These calculated values have been blurred a little, so none is exact

monoclinic Ga2O3, Li_Ga-H_i complex
functional: approximate HSE06
remark: the host may rearrange around Li_Ga–H_i(+2)
thermodynamic +2/+1 level above the valence band: 0.89 eV